To the reader: each result here is what a machine-learned model estimates the named functional would give, not a calculation or measurement. Some random noise has been added.

If you need the binding energy for zinc-blende InP containing Ni on the In sublattice and As substituting for P as nearest neighbours (remark: all defects neutral), ML-predicted HSE06 gives 0.1 eV.
For F occupying one O site with the As_O substitutional defect as its nearest neighbour in crystalline InGaZnO4, with Ga and Zn ordered in rows, the ML-predicted HSE06 pair binding energy (energy of the isolated neutral defects minus that of the neutral pair) is 1.68 eV.
Using ML-predicted HSE06, we find that the pair stabilization energy (energy saved by combining two neutral defects into a neutral complex) for an extra Ru atom between lattice sites and the F-on-As substitution on neighbouring sites in AlAs (F-43m) is 1.5 eV.
Using ML-predicted HSE06, we find that the pair binding strength (energy by which the neutral pair lies below its separate neutral constituents) for Pt at an interstitial site directly beside interstitial Ta in 4H-SiC is 2.70 eV.
Based on ML-predicted HSE06, the binding energy (separated minus paired, all defects neutral) for the B vacancy and the Sr-on-B substitution in adjacent positions in the bulk hexagonal BN lattice is estimated at about 3.66 eV.
For Br on the O sublattice directly beside Mg occupying one Cu site in Cu2O, the pair binding energy (neutral charge states, negative if unbound) at the ML-predicted HSE06 level of theory is 1.4 eV.
For the neutral binding energy (referenced to the two isolated neutral defects, positive if pairing is favoured) of interstitial Pt next to substitutional Bi on the O site in zircon, ZrSiO4, ML-predicted HSE06 yields 5.3 eV.
ML-predicted HSE06 predicts the binding energy (energy released when two neutral defects form a neutral pair) for the first-neighbour pair formed by substitutional F on the O site and one Sn atom in place of a host Si atom in α-quartz SiO2 to be about 1.48 eV.
For the nearest-neighbour configuration of Ru on the Ti sublattice and Pd substituting for Ti in tetragonal SrTiO3, ML-predicted HSE06 gives the defect binding energy (pair and separate parts all uncharged, positive means bound) as 0.4 eV.
For a system consisting of the Mo_i defect as a nearest neighbour of C on the O sublattice in cuprite Cu2O, the ML-predicted HSE06 pairing energy (isolated neutral defects minus neutral pair, positive if bound) is 2.73 eV.
